Estimates, from a fitted model

compound | ML-estimated C12 [GPa]
In3 Ir4 Sn13: 60
Mn2 O4 Zr1: 120
Fe0.7544Cr0.1886O: 130
YRh2B2C: 180
Fe0.46Ni0.54: 130
B2 Nb5 Si1: 110
Sr2NaBr5: 13
Cl6 Cs2 S1: 9
F14 Pb1 Se2: 9
Ca2OsO4: 120
Cd1 Se5 Ti2: 41
N1.75As0.25: 7.4
Ag0.95Au0.05: 90
GdAl3 (Pm-3m): 44
Na2YbI5: 7.3
Ta0.7Fe0.3: 150
Se3 Tb2: 45
Yb0.25Tm0.75AsO4: 39
Ca0.9Dy0.1: 16
Cu2 F9 Na5: 31
Pd0.97Sn0.03: 170
Al2 Ba3 Ge3 O12: 63
O1 Se1: 13
V0.4Fe1.6: 100